ML-DFT-r2SCAN predicts that Ti5MoFe4 (P4/mmm, No. 123) has an estimated bandgap of 0.00 eV.

ML-r2SCAN+rVV10 predicts that glassy Ag52Nb28N20 (at.%, mass density 2.847 g cm⁻³) (remark: a learned potential made the glass) has a Young's modulus of elasticity of 142 GPa.

ML-r2SCAN+rVV10 predicts that Tb3NTe3 (P21/c, No. 14) has a me* of 1.20 m_e.

ML-DFT-r2SCAN gives Sc4TiIn5 (P4/mmm) a shear modulus μ of 44.4 GPa.